1. Rb4SnSiTe6 (space group P1, no. 1): ML-r2SCAN and r2SCAN+rVV10 static dielectric constant 8